Machine-learning estimates, not calculations

Compound	Space group	System	Functional	Remark	Result
m-zirconia	-	calcium–magnesium complex (Ca<sub>Zr</sub>–Mg<sub>Zr</sub>)	estimated HSE06	shallow levels aren't counted	(2-/4-) CTL above the VBM 2.05 eV
sapphire (alumina)	-	hafnium–potassium complex (Hf<sub>Al</sub>–K<sub>Al</sub>)	surrogate HSE06	shallow levels aren't counted	(2+/+) CTL above the VBM 0.29 eV
hexagonal La2O3	P-3m1	Sr on La's site next to interstitial Fe	ML-estimated HSE06	shallow levels aren't counted	(+/0) CTL above the VBM 2.65 eV
rock salt magnesium oxide	-	aluminum–carbon complex (Al<sub>Mg</sub>–C<sub>i</sub>)	ML-HSE06	shallow levels aren't counted	(3+/2+) CTL above the VBM 2.05 eV
HfZrO4	Pc	La on Hf's site next to P on O's site, an ordered alloy	estimated HSE06	shallow levels aren't counted	(6+/4+) CTL above the VBM 1.57 eV
4H-silicon carbide	P6<sub>3</sub>mc	substitutional iron on the silicon site next to substitutional vanadium on the silicon site	ML-estimated HSE06	shallow levels aren't counted	(0/-) CTL above the VBM 1.42 eV
rutile SnO2	P42/mnm	interstitial Co next to interstitial K	ML-HSE06	shallow levels aren't counted	(3+/2+) CTL above the VBM 1.68 eV
c-boron nitride	-	chlorine–silicon complex (Cl<sub>N</sub>–Si<sub>B</sub>)	ML-predicted HSE06	shallow levels aren't counted	(+/0) CTL above the VBM 5.49 eV
diamond cubic silicon	-	fluorine–manganese complex (F<sub>i</sub>–Mn<sub>i</sub>)	surrogate HSE06	shallow levels aren't counted	(2+/+) CTL above the VBM 0.09 eV
zinc-blende AlAs	F-43m	Zr on Al's site next to interstitial K	ML-estimated HSE06	shallow levels aren't counted	(+/0) CTL above the VBM 1.59 eV
cubic C (carbon)	Fd-3m	ruthenium–sulfur complex (Ru<sub>C</sub>–S<sub>C</sub>)	surrogate HSE06	shallow levels aren't counted	(3+/2+) CTL above the VBM 0.29 eV
β-silicon nitride	-	aluminum–oxygen complex (Al<sub>Si</sub>–O<sub>i</sub>)	surrogate HSE06	shallow levels aren't counted	(+/0) CTL above the VBM 0.15 eV
anatase (titanium dioxide)	-	nickel–zinc complex (Ni<sub>Ti</sub>–Zn<sub>Ti</sub>)	surrogate HSE06	shallow levels aren't counted	(0/2-) CTL above the VBM 1.34 eV
α-quartz silica	P3<sub>2</sub>21	fluorine–oxygen complex (F<sub>i</sub>–O<sub>i</sub>)	ML-HSE06	shallow levels aren't counted	(-/3-) CTL above the VBM 5.3 eV
ceria (CeO<sub>2</sub>)	Fm-3m	magnesium–yttrium complex (Mg<sub>Ce</sub>–Y<sub>Ce</sub>)	ML-HSE06	shallow levels aren't counted	(-/3-) CTL above the VBM 1.37 eV
rutile germanium dioxide	P4<sub>2</sub>/mnm	barium–antimony complex (Ba<sub>Ge</sub>–Sb<sub>Ge</sub>)	ML-predicted HSE06	shallow levels aren't counted	(0/-) CTL above the VBM 1.34 eV
rhombohedral LaAlO3	R-3c	Ca on La's site next to Sn on Al's site	ML-estimated HSE06	shallow levels aren't counted	(2+/+) CTL above the VBM 0 eV
2H-aluminum nitride	-	niobium–yttrium complex (Nb<sub>Al</sub>–Y<sub>Al</sub>)	ML-predicted HSE06	shallow levels aren't counted	(-/2-) CTL above the VBM 5.52 eV
m-hafnium oxide	-	chromium interstitial defect next to a vanadium interstitial defect	estimated HSE06	shallow levels aren't counted	(2+/+) CTL above the VBM 3.31 eV
monoclinic gallium oxide	-	fluorine–gallium complex (F<sub>O</sub>–Ga<sub>i</sub>)	ML-estimated HSE06	shallow levels aren't counted	(4+/2+) CTL above the VBM 3.04 eV
zinc blende gallium arsenide	F-43m	tantalum–tungsten complex (Ta<sub>Ga</sub>–W<sub>Ga</sub>)	ML-HSE06	shallow levels aren't counted	(0/-) CTL above the VBM 1.29 eV
wurtzite gallium nitride	-	hafnium–vacancy complex (Hf<sub>Ga</sub>–Vac<sub>Ga</sub>)	surrogate HSE06	shallow levels aren't counted	(+/0) CTL above the VBM 0.79 eV
2H-tungsten disulfide	P6<sub>3</sub>/mmc	sulfur–vacancy complex (S<sub>W</sub>–Vac<sub>W</sub>)	ML-predicted HSE06	shallow levels aren't counted	(0/-) CTL above the VBM 0.28 eV
C-type yttrium oxide	-	tantalum–zinc complex (Ta<sub>Y</sub>–Zn<sub>Y</sub>)	ML-estimated HSE06	shallow levels aren't counted	(0/-) CTL above the VBM 4.72 eV